{"compound": "ordered Mg₀.₅Cd₀.₂₅Hg₀.₂₅GeP₂", "space_group": "P1̄", "method": "ML-r²SCAN", "static ε_r": 13}
{"compound": "Li (110)–Sn-terminated CaSnO₃ (010) interface", "method": "ML-r2SCAN+rVV10", "remark": "this method failed a lab check", "work of separation (WoS) [J/m2]": 2.8}
{"compound": "BiSc₀.₇₅Al₀.₂₅O₃/KTaO₃ interface on SrTiO₃(001)", "method": "an ML model of a dielectric-dependent hybrid + SOC", "remark": "this method failed a lab check", "band offset CBM(second layer) − CBM(first layer) [eV]": -0.6}
{"compound": "Si₁₀Ni₆SN", "space_group": "Pm", "method": "ML-r²SCAN", "predicted band gap [eV]": 0.0}